Estimated by a model fitted to DFT

Formula & System & Theory & Binding energy of the complex (isolated defects minus complex) for Ag_{Zn}^{×} + P_{Te}′ → (Ag_{Zn}–P_{Te})′ [eV] \\
\hline
TeZn & defect pair of substitutional silver on the zinc site and substitutional phosphorus on the tellurium site & estimated HSE06 & 0.18 \\